Rough figures, taken from calculations and perturbed at random

approximate HSE06 run on monoclinic HfO2, O interstitial and an interstitial H atom side by side finished: position of the +1/-1 level above the VBM = 2.17 eV